formula; functional; remark; shift in threshold voltage [V]
amorphous SiO₂/HfO₂ with a mixed-oxide dipole layer (75% W, 25% Ta); ML-r²SCAN; "a learned potential made the glass; this method failed a lab check; the HfO2 is largely crystalline"; -0.216
amorphous SiO2/HfO2 with an oxide layer of 75% Te and 25% Th; ML-r²SCAN; "a learned potential made the glass; this method failed a lab check; the HfO2 is largely crystalline"; -0.745
amorphous SiO₂/HfO₂ with a mixed-oxide dipole layer (50% Dy, 50% Yb); ML-r²SCAN; "a learned potential made the glass; this method failed a lab check; the HfO2 is largely crystalline"; -0.339
amorphous SiO₂/HfO₂ with a mixed-oxide dipole layer (75% Tc, 25% Nb); ML-r²SCAN; "a learned potential made the glass; this method failed a lab check; the HfO2 is largely crystalline"; -0.192
amorphous SiO₂/HfO₂ with a mixed-oxide dipole layer (50% Ag, 50% Tm); ML-r²SCAN; "a learned potential made the glass; this method failed a lab check; the HfO2 is largely crystalline"; -0.814
amorphous SiO₂/HfO₂ gate stack with 10.9×10¹⁴ cations/cm² in its 50% Lu–50% Dy oxide dipole layer; ML-r²SCAN; "a learned potential made the glass; this method failed a lab check; the HfO2 is largely crystalline"; -0.308
amorphous SiO₂/HfO₂ with a mixed-oxide dipole layer (50% B, 50% V); ML-r²SCAN; "a learned potential made the glass; this method failed a lab check; the HfO2 is largely crystalline"; -0.195
amorphous SiO₂/HfO₂ with a mixed-oxide dipole layer (50% In, 50% Eu); ML-r²SCAN; "a learned potential made the glass; this method failed a lab check; the HfO2 is largely crystalline"; -0.296
amorphous SiO₂/HfO₂ with a mixed-oxide dipole layer (50% Ge, 50% W); ML-r²SCAN; "a learned potential made the glass; this method failed a lab check; the HfO2 is largely crystalline"; -0.198
amorphous SiO2/HfO2 with an oxide layer of 75% Mg and 25% Po; ML-r²SCAN; "a learned potential made the glass; this method failed a lab check; the HfO2 is largely crystalline"; -0.640
amorphous SiO₂/HfO₂ with a mixed-oxide dipole layer (50% U, 50% Yb); ML-r²SCAN; "a learned potential made the glass; this method failed a lab check; the HfO2 is largely crystalline"; -0.112
amorphous SiO2/HfO2 with an oxide layer of 75% Na and 25% Sc; ML-r²SCAN; "a learned potential made the glass; this method failed a lab check; the HfO2 is largely crystalline"; -1.308
amorphous SiO₂/HfO₂ with a mixed-oxide dipole layer (75% Ti, 25% Eu); ML-r²SCAN; "a learned potential made the glass; this method failed a lab check; the HfO2 is largely crystalline"; -0.143
amorphous SiO₂/HfO₂ with a mixed-oxide dipole layer (75% Mo, 25% Sm); ML-r²SCAN; "a learned potential made the glass; this method failed a lab check; the HfO2 is largely crystalline"; -0.301
amorphous SiO2/HfO2 with an oxide layer of 75% Pa and 25% Ga; ML-r²SCAN; "a learned potential made the glass; this method failed a lab check; the HfO2 is largely crystalline"; -0.133
amorphous SiO₂/HfO₂ with a mixed-oxide dipole layer (75% Ca, 25% Tl); ML-r²SCAN; "a learned potential made the glass; this method failed a lab check; the HfO2 is largely crystalline"; -0.967
amorphous SiO₂/HfO₂ with a mixed-oxide dipole layer (75% Pa, 25% V); ML-r²SCAN; "a learned potential made the glass; this method failed a lab check; the HfO2 is largely crystalline"; -0.258
amorphous SiO2/HfO2 with an oxide layer of 50% Lu and 50% Ti; ML-r²SCAN; "a learned potential made the glass; this method failed a lab check; the HfO2 is largely crystalline"; -0.091
amorphous SiO2/HfO2 with an oxide layer of 50% Ge and 50% Li, at 3.6×10¹⁴ cations/cm²; ML-r²SCAN; "a learned potential made the glass; this method failed a lab check; the HfO2 is largely crystalline"; -0.546
amorphous SiO2/HfO2 with an oxide layer of 50% Ba and 50% Li; ML-r²SCAN; "a learned potential made the glass; this method failed a lab check; the HfO2 is largely crystalline"; -1.199
amorphous SiO2/HfO2 with an oxide layer of 50% Sr and 50% Li, at 3.6×10¹⁴ cations/cm²; ML-r²SCAN; "a learned potential made the glass; this method failed a lab check; the HfO2 is largely crystalline"; -1.055
amorphous SiO₂/HfO₂ with a mixed-oxide dipole layer (75% Na, 25% Mo); ML-r²SCAN; "a learned potential made the glass; this method failed a lab check; the HfO2 is largely crystalline"; -1.397
amorphous SiO₂/HfO₂ with a mixed-oxide dipole layer (75% Pm, 25% Pr); ML-r²SCAN; "a learned potential made the glass; this method failed a lab check; the HfO2 is largely crystalline"; -0.570
amorphous SiO₂/HfO₂ stack with a layer of thallium oxide at a cation areal density of 10.9×10¹⁴ cm⁻²; ML-r²SCAN; "a learned potential made the glass; this method failed a lab check; the HfO2 is largely crystalline"; -1.157